Ca2HgGa (P21/m), Ga and Hg on each other's sites, charge: 0 by ML-r2SCAN => total energy change on exchanging the positions of two nearby atoms 0.09 eV
LaPtTi (#216), single Ti ↔ La site swap, charge: 0 by ML-r2SCAN => total energy change on exchanging the positions of two nearby atoms 1.38 eV
Al₃CrO₆ (#7), single Cr ↔ Al site swap, charge: 0 by ML-r2SCAN+U => total energy change on exchanging the positions of two nearby atoms 0.60 eV
HfS₆Tb₃ (#163), single Hf ↔ Tb site swap, charge: 0 by ML-r2SCAN => total energy change on exchanging the positions of two nearby atoms 0.28 eV
CdTe (#216), single Cd ↔ Te site swap, charge: 0 by ML-r2SCAN => total energy change on exchanging the positions of two nearby atoms 4.91 eV
Sc2Ni2Ga (Cmcm), Ga and Sc on each other's sites, charge: 0 by ML-r2SCAN => total energy change on exchanging the positions of two nearby atoms 1.72 eV
B₅Ca₃La₃O₁₅ (#186), single Ca ↔ B site swap, charge: 0 by ML-r2SCAN => total energy change on exchanging the positions of two nearby atoms 3.51 eV
BMgO₃Rb (#12), single B ↔ Rb site swap, charge: 0 by ML-r2SCAN => total energy change on exchanging the positions of two nearby atoms 5.40 eV
MoAuZn (P-62m), Zn and Au on each other's sites, charge: 0 by ML-r2SCAN => total energy change on exchanging the positions of two nearby atoms 0.25 eV
Cu₂SiTe₄Zn (#8), single Cu ↔ Zn site swap, charge: 0 by ML-r2SCAN => total energy change on exchanging the positions of two nearby atoms 0.09 eV
O₄SrZr₂ (#57), single Sr ↔ Zr site swap, charge: 0 by ML-r2SCAN => total energy change on exchanging the positions of two nearby atoms 4.03 eV
Ag5Pt3 (C2/c), Ag and Pt on each other's sites, charge: 0 by ML-r2SCAN => total energy change on exchanging the positions of two nearby atoms -0.05 eV